Estimates for ideal, clean interfaces

Within ML-estimated r²SCAN+rVV10, the P6/mmm ThNi2 (0001)/C2/m TaTe2 (20-1) interface is found to have a work per unit area to separate the interface into two free surfaces of 1.78 J/m².

Within ML-estimated r²SCAN+rVV10, Pnma PrScO3(101) on I4/m Ba2CaWO6(001) is found to have a work per unit area to separate the interface into two free surfaces of 2.32 J/m².

the Pnma Ru4Si3 (001)/I4/mcm Ir3Si (001) interface was studied in ML-estimated r²SCAN+rVV10, where its work per unit area to separate the interface into two free surfaces equals 4.82 J/m².

CuPd (110) in contact with LiYF4 (112) was studied in ML-estimated r²SCAN+rVV10 (remark: this method failed a lab check: a work of adhesion's change between two substrates), where its reversible work per unit area to separate the interface into two free surfaces equals 0.5 J/m².